Rough figures, taken from calculations and perturbed at random

β-Si3N4, complex of interstitial oxygen and interstitial oxygen
functional: approximate HSE06
remark: O_i–O_i can rearrange into a lower defect
transition level above valence band (0/-1): 1.7 eV

rutile SnO2, In_Sn-N_O complex
functional: approximate HSE06
remark: In_Sn–N_O(+4) may not be converged
+4/+3 ionization level above the VBM: 1.27 eV

4H-SiC (P63mc), Sc occupying one Si site with a vacancy left by a missing Si atom as its nearest neighbour
functional: approximate HSE06
remark: Sc_Si–v_Si(0) can rearrange into a lower defect; the host may rearrange around Sc_Si–v_Si(0); Sc_Si–v_Si(-1) can rearrange into a lower defect; Sc_Si–v_Si can rearrange into a lower defect
E(0/-1) − E_VBM: 1.43 eV

wurtzite ZnO (P63mc), 1NN complex of a single Mg atom replacing Zn with one S atom in place of a host O atom
functional: approximate HSE06
ε(+2/0) referenced to the valence band edge: -0.65 eV

diamond, Al atom occupying a C site
functional: approximate HSE06
location of ε(+1/0) above the valence band edge: -0.12 eV

hafnon, HfSiO4, F-on-O substitution with Si occupying one Hf site as its nearest neighbour
functional: approximate HSE06
thermodynamic charge transition level (0/-1) from the valence band: 5.44 eV

HfO2 (Pca21), Si occupying one Hf site adjacent to the Si-on-Hf substitution
functional: approximate HSE06
thermodynamic +1/0 level above the valence band: 0.66 eV

HfZrO4 (Pc), N_O substitution, an ordered alloy
functional: approximate HSE06
position of the +1/-1 level above the VBM: 1.89 eV

cuprite Cu2O, complex of substitutional magnesium on the copper sublattice and a nitrogen atom occupying an oxygen site
functional: approximate HSE06
remark: Mg_Cu–N_O(+1) has rearranged away from the named sites; Mg_Cu–N_O(0) has rearranged away from the named sites
+1/0 charge-state transition energy above the VBM: -0.18 eV

hexagonal BN, extra, interstitial hydrogen atom
functional: approximate HSE06
ε(+1/-1) referenced to the valence band edge: 2.79 eV

cubic GaAs, N at a site normally held by As next to a single Sn atom replacing Ga
functional: approximate HSE06
0/-1 charge-state transition energy above the VBM: 1.45 eV

sinoite (Si2N2O), missing O atom
functional: approximate HSE06
transition level for 0/-1 relative to the VBM: 6.18 eV